Predictions of a model fitted to DFT for materials that may not exist (not simulated directly)

Within ML-r2SCAN, Al2ZnAgIr2S5 in I4/mcm is found to have a formation enthalpy of -0.70 eV/atom.

Ni2Fe3As6TeO24 in R3 was studied in ML-r²SCAN+U, where its average electron effective mass equals 5.4 m₀.

Within ML-r2SCAN, the Y3Pd2CuAl3(10-10) surface in P-62m is found to have a γ_surf of 1.45 J/m^2.

Within ML-r²SCAN+rVV10, an isolated Mo impurity in elemental bismuth (Bi) in R-3m is found to have an enthalpy of dissolution of the solute from its elemental form of 3.15 eV.

Ca2UTeSBr3Cl3 in Imm2 was studied in ML-r²SCAN+rVV10, where its average electron effective mass equals 12.2 m₀.

amorphous Ba36Se64 was studied in ML-r²SCAN+rVV10 (remark: a learned potential made the glass), where its ΔE_form equals -1.37 eV/atom.

the junction between Ge and InxGa1−xAs (x = 0.125), strained to Si (110) was studied in ML-HSE06 + SOC (remark: this method failed a lab check), where its valence band lineup (Ge measured from In0.125Ga0.875As) equals 0.52 eV.

Within ML-r2SCAN, the Ta2WPd(112) surface in P4/nmm is found to have a γ_surf of 2.71 J/m^2.

Within ML-r²SCAN+rVV10 with HSE06 band edges, a film of Pb(111) on Ta2O5(110) (B-type pentoxide structure) is found to have an electron barrier height of 1.78 eV.

the junction between InxAl1−xAs (x = 0.0625) and InxAl1−xAs (x = 0.6875), strained to GaSb (001) was studied in ML-HSE06 + SOC (remark: this method failed a lab check), where its conduction band lineup (In0.6875Al0.3125As measured from In0.0625Al0.9375As) equals -0.43 eV.

ZrRuSi on H-terminated diamond(111) was studied in ML-r²SCAN with HSE06 band edges (remark: this method failed a lab check), where its electron barrier height equals 4.69 eV.

The point defect In_Cd in ordered Mg0.4Cd0.6Se in I-4m2 was studied in ML-DD-RSH-CAM (remark: further charges may be stable), where its (+1/0) donor level above the valence band equals 2.87 eV.

Within ML-r2SCAN, Sr2CaGe3H2O10 in P1 is found to have a Tr(κL)/3 of the isotopically pure material at 300 K (BTE, r2SCAN functional) of 2.23 W/mK.

Within ML-r²SCAN+rVV10, amorphous Al60Pb14Ge14Zr12 oxide (remark: a learned potential made the glass) is found to have a modulus of elasticity of 102 GPa.

Within ML-r²SCAN+rVV10, TiTe2/1L-SnS is found to have an energy per unit area to separate the interface into unrelaxed slabs of 0.33 J/m^2.

Within ML-r²SCAN+rVV10, amorphous Sb11Te51Se38 (remark: a learned potential made the glass) is found to have a modulus of elasticity of 18.3 GPa.